Rough figures, taken from calculations and perturbed at random.

In the case of WSeS on PdS2, the band offset CBM(WSeS) − CBM(PdS2) from approximate r2SCAN+rVV10 with HSE06 band edges is about 0.17 eV.
For the 2D heterostructure PtSeS/Mo0.75W0.25S2, the band offset CBM(PtSeS) − CBM(Mo0.75W0.25S2) at the approximate r2SCAN+rVV10 with HSE06 band edges level of theory is -0.45 eV.
Within approximate r2SCAN+rVV10 with HSE06 band edges, the band offset CBM(MoS2) − CBM(ZrNBr) for MoS2 on ZrNBr comes to about 0.27 eV.
In this work, the band offset CBM(Bi2Se3) − CBM(WSe2) for the 2D heterostructure bismuth selenide/tungsten diselenide (remark: unreliable, as it has next to no gap) at the approximate r2SCAN+rVV10 with HSE06 band edges level is -1.8 eV.
Entry for ZrSe3 on In2Se3-tet: approximate r2SCAN+rVV10 with HSE06 band edges band offset CBM(ZrSe3) − CBM(In2Se3-tet) = about -0.07 eV.
For the band offset CBM(antimonene) − CBM(BiOBr) of the 2D heterostructure antimonene/bismuth oxybromide (remark: unreliable, as it has next to no gap), approximate r2SCAN+rVV10 with HSE06 band edges yields 1.6 eV.
Evaluating the band offset CBM(MoSe2) − CBM(HfNBr) for MoSe2 on HfNBr with approximate r2SCAN+rVV10 with HSE06 band edges gives -0.37 eV.
Property: band offset CBM(PtSe2) − CBM(WTe2); system: the 2D heterostructure platinum diselenide/tungsten ditelluride; approximate r2SCAN+rVV10 with HSE06 band edges value: about -0.37 eV.
This section concerns ScOBr on HfS2, whose band offset CBM(ScOBr) − CBM(HfS2) in approximate r2SCAN+rVV10 with HSE06 band edges is about 1.3 eV.
What does approximate r2SCAN+rVV10 with HSE06 band edges give for the band offset CBM(MoSeTe) − CBM(Mo0.5W0.5Te2) of the 2D heterostructure MoSeTe/Mo0.5W0.5Te2? about 0.4 eV.
For the 2D heterostructure Sb2Te2Se/hafnium disulfide, approximate r2SCAN+rVV10 with HSE06 band edges gives the band offset CBM(Sb2Te2Se) − CBM(HfS2) as about 0.78 eV.
